1. amorphous Bi61Zr26Hf13 oxide: ML-r2SCAN with HSE06's shift (remark: a learned potential made the glass; this method failed a lab check) estimated Tauc-plot optical bandgap 3.40 eV
2. amorphous Si₀.₈₆Ti₀.₁₁Zn₀.₀₃Ox: ML-r2SCAN with HSE06's shift (remark: a learned potential made the glass; this method failed a lab check) estimated Tauc-plot optical bandgap 5.02 eV
3. amorphous Sb₀.₄Ga₀.₃₃Te₀.₂₇: ML-r2SCAN with HSE06's shift (remark: a learned potential made the glass; this method failed a lab check) estimated Tauc-plot optical bandgap 0.43 eV
4. amorphous hafnium lutetium oxynitride (Hf₀.₆Lu₀.₄O₀.₇₂N₀.₇₂): ML-r2SCAN with HSE06's shift (remark: a learned potential made the glass; this method failed a lab check) estimated Tauc-plot optical bandgap 3.24 eV
5. amorphous Zr73Mg16Sr11 oxynitride with 56% N: ML-r2SCAN with HSE06's shift (remark: a learned potential made the glass; this method failed a lab check) estimated Tauc-plot optical bandgap 2.97 eV
6. amorphous Se₀.₃₇S₀.₃₇La₀.₂₆: ML-r2SCAN with HSE06's shift (remark: a learned potential made the glass; this method failed a lab check) estimated Tauc-plot optical bandgap 2.04 eV
7. amorphous Sn69Zn20W11 oxide: ML-r2SCAN with HSE06's shift (remark: a learned potential made the glass; this method failed a lab check) estimated Tauc-plot optical bandgap 2.89 eV
8. amorphous Al₀.₆₄Ta₀.₂₃Ge₀.₁₃O₁.₇₉: ML-r2SCAN with HSE06's shift (remark: a learned potential made the glass; this method failed a lab check) estimated Tauc-plot optical bandgap 5.07 eV
9. amorphous Sn₀.₇₅Ge₀.₁₅Zn₀.₀₆Al₀.₀₄O₁.₉₂: ML-r2SCAN with HSE06's shift (remark: a learned potential made the glass; this method failed a lab check) estimated Tauc-plot optical bandgap 2.38 eV
10. amorphous Zr69La31 oxynitride with 30% N: ML-r2SCAN with HSE06's shift (remark: a learned potential made the glass; this method failed a lab check) estimated Tauc-plot optical bandgap 3.37 eV
11. amorphous Ni oxynitride with 20% N: ML-r2SCAN with HSE06's shift (remark: a learned potential made the glass; this method failed a lab check) estimated Tauc-plot optical bandgap 3.25 eV
12. amorphous Se₀.₄₂As₀.₂₈Si₀.₁₇Ge₀.₁₃: ML-r2SCAN with HSE06's shift (remark: a learned potential made the glass; this method failed a lab check) estimated Tauc-plot optical bandgap 1.44 eV
13. amorphous La58Ti28Cu14 oxide: ML-r2SCAN with HSE06's shift (remark: a learned potential made the glass; this method failed a lab check) estimated Tauc-plot optical bandgap 4.30 eV
14. amorphous Si₀.₅₅B₀.₂₈Al₀.₁₇O₁.₇₈: ML-r2SCAN with HSE06's shift (remark: a learned potential made the glass; this method failed a lab check) estimated Tauc-plot optical bandgap 7.41 eV
15. amorphous La41Si23Al24Na12 oxide: ML-r2SCAN with HSE06's shift (remark: a learned potential made the glass; this method failed a lab check) estimated Tauc-plot optical bandgap 5.91 eV
16. amorphous Si59In24Na17 oxide: ML-r2SCAN with HSE06's shift (remark: a learned potential made the glass; this method failed a lab check) estimated Tauc-plot optical bandgap 4.34 eV
17. amorphous B₀.₆Si₀.₃₅Y₀.₀₅O₁.₆₈: ML-r2SCAN with HSE06's shift (remark: a learned potential made the glass; this method failed a lab check) estimated Tauc-plot optical bandgap 7.33 eV
18. amorphous Zn₀.₆₃Ta₀.₃₇O₁.₅₆: ML-r2SCAN with HSE06's shift (remark: a learned potential made the glass; this method failed a lab check) estimated Tauc-plot optical bandgap 4.31 eV
19. amorphous silicon hafnium aluminum oxynitride (Si₀.₅₁Hf₀.₃Al₀.₁₉O₀.₉₇₂N₀.₆₂₂): ML-r2SCAN with HSE06's shift (remark: a learned potential made the glass; this method failed a lab check) estimated Tauc-plot optical bandgap 4.27 eV
20. amorphous Lu₀.₆S₀.₂₄In₀.₁₆: ML-r2SCAN with HSE06's shift (remark: a learned potential made the glass; this method failed a lab check) estimated Tauc-plot optical bandgap 2.38 eV
21. amorphous Zn₀.₆₅Zr₀.₂Ti₀.₁₁Hf₀.₀₄O₁.₃₅: ML-r2SCAN with HSE06's shift (remark: a learned potential made the glass; this method failed a lab check) estimated Tauc-plot optical bandgap 3.86 eV
22. amorphous Zr₀.₄₉Al₀.₄₇Sr₀.₀₄O₁.₇₂: ML-r2SCAN with HSE06's shift (remark: a learned potential made the glass; this method failed a lab check) estimated Tauc-plot optical bandgap 5.37 eV
23. amorphous aluminum silicon hafnium oxynitride (Al₀.₇₁Si₀.₁₆Hf₀.₁₃O₁.₀₇₇N₀.₃₇₈): ML-r2SCAN with HSE06's shift (remark: a learned potential made the glass; this method failed a lab check) estimated Tauc-plot optical bandgap 4.74 eV
24. amorphous Ti₀.₄As₀.₃₃Ge₀.₂₇: ML-r2SCAN with HSE06's shift (remark: a learned potential made the glass; this method failed a lab check) estimated Tauc-plot optical bandgap 2.10 eV